hexagonal MoTe2 (0001) with a PtCoO2 (0001) overlayer
functional: ML-r²SCAN+rVV10
remark: this method failed a lab check
work of separation per unit area: 2.23 J/m^2

In2S2Se2Zn (Pm, No. 6)
functional: ML-r2SCAN meta-GGA
CBM effective mass: 0.178 m_e